# Output of a DFT surrogate for known or invented materials (not calculations)

At the ML-r2SCAN with HSE06 band edges level, a vacancy on the oxygen sublattice (V_O) in Ge₃MgSb₂O₉ (P6₃/mmc) (remark: further charges may be stable) shows a transition level above valence band (+1/0) of 1.36 eV.
At the ML-RPBE level, a (112̄1)-oriented surface of ErRhPb (P6̄2m) shows an adsorption energy of C by RPBE of 2.86 eV.
At the ML-r²SCAN level, Ba₃Al₂B₁₂H₃N₃₃ (P2₁/c) shows a formation energy of -0.82 eV per atom.
According to ML-r2SCAN+rVV10, amorphous Si51La31Ti18 oxide (remark: a learned potential made the glass) has a density of 4.04 g/cm³.
According to ML-r2SCAN+U, a (101̄0)-oriented surface of LiZnAlF₆ (P321) (from the bulk band edges) has an ionization potential of 9.94 eV.
According to ML-r2SCAN+rVV10, the (10-11) surface of Na2Sn2Te3 (R-3m) has an ionization potential of 4.05 eV.
At the ML model of a dielectric-dependent hybrid+SOC level, the β-(In₀.₂₅Ga₀.₇₅)₂O₃/β-Ga₂O₃ heterojunction, pseudomorphic on β-AlGaO₃(010) (remark: this method failed a lab check) shows an electron barrier from the first layer into the second of 0.59 eV.
At the ML-r2SCAN+rVV10 level, a dilute Al solute in As (R-3m) shows a heat of solution from its element of 0.10 eV.
At the ML-r2SCAN with HSE06's shift level, amorphous Ir38Al31W31 oxide (remark: a learned potential made the glass; this method failed a lab check) shows an estimated Tauc gap of 3.88 eV.
According to ML-r2SCAN with HSE06 band edges, O on P's site in IrP2 (P21/c) (in the growth that favours it most) (remark: further charges may be stable) has a formation energy with Fermi level in mid gap of 1.74 eV.
According to ML-r²SCAN, an amorphous SiO₂–HfO₂ dielectric stack incorporating a layer of B–In–O with cation fractions of 50% B and 50% In (remark: a learned potential made the glass; this method failed a lab check; the HfO2 is largely crystalline) has a threshold shift of -0.122 V.
According to ML-r2SCAN with HSE06 band edges, fluorine on the oxygen site (F_O) in InAlO₃ (P6₃/mmc) (remark: further charges may be stable) has a transition level above valence band (+1/0) of 4.00 eV.
According to ML-r2SCAN on a learned potential's paths, sulfur vacancy migration in In₃GaS₆ (Ia3̄) (ion charge: -2, path: the easiest) has a migration barrier of 0.94 eV.
According to ML-r²SCAN, Ca₃Pd₂Ag₃ (P6̄2m) has a formation energy of -0.44 eV per atom.
According to ML-r2SCAN+rVV10, K₄Al₄FeBi₃As₂ (P4/nmm) has a formation energy of -0.39 eV per atom.
At the ML-HSE06 level, CaHf₂ZrN₄ (Imma) shows an estimated band gap of 0.00 eV.
According to ML-r²SCAN, SrLa2Ta2N6 (I4/mmm) has a static dielectric constant of 69.
At the ML-r²SCAN level, NiHf₂O₆ (P2₁2₁2₁) shows a bulk modulus of 204 GPa.
At the ML-r2SCAN+rVV10 with HSE06 band edges level, P21/m MoTe2(001) on Pnma Cd2GeAs4(001) (remark: this method failed a lab check) shows an electron barrier of 0.73 eV.
At the ML-r2SCAN+rVV10 with HSE06 band edges level, monoclinic Sr₂B₂O₅ (001)/tetragonal CuGaS₂ (110) shows a valence offset (film less substrate) of -2.83 eV.
At the ML-r2SCAN+rVV10 level, KTlAl2S4 (I422) shows a shear modulus of 18.5 GPa.
At the ML-r²SCAN level, a (0 1 0)-oriented surface of NaGeB₃ (Pnnm) shows a surface energy of 1.32 J/m².
At the ML-r²SCAN level, a film of AuPb₃ on InGaP₂ (110) shows an interface energy of 0.56 J/m².
According to ML-HSE06, Dy3GaO6 (Cmc21) has an electronic permittivity of 3.70.
At the ML-r2SCAN+rVV10 level, ML WSi₂N₄ contacted by Ca₂N shows a unrelaxed work of separation of 0.77 J/m².
At the ML-r2SCAN with HSE06 band edges level, a film of Ti₂AlC on Si (111), with Te segregation (remark: this method failed a lab check) shows an electron barrier of 0.23 eV.
At the ML-HSE06+SOC level, the InGaAs (In fraction 0.4375)/In₀.₅Al₀.₁₂₅Ga₀.₃₇₅As₀.₆₂₅P₀.₃₇₅ heterojunction, pseudomorphic on InP(001) (remark: this method failed a lab check) shows a hole barrier from the first layer into the second of 0.17 eV.
According to ML-r²SCAN, a (0 0 1)-oriented surface of ZrNb₂N (P4/nmm) has an adsorption energy of H by r2SCAN of 0.19 eV.
At the ML-GW (G0W0 from r2SCAN) level, PbV₃O₈ (P1) shows an estimated band gap of 1.67 eV.
According to ML-r2SCAN+rVV10, cubic Nb (100) on tetragonal SnO₂ (101) (remark: this method failed a lab check) has a work of separation of 4.43 J/m².
According to ML-r2SCAN+rVV10, Ca₂AlGaF₁₀ (P4/mbm) has a formation energy of -3.75 eV per atom.
At the ML-r²SCAN level, a (011̄5)-oriented surface of Cu₂Si₂BRh₄ (R3̄m) shows a work function of 4.86 eV.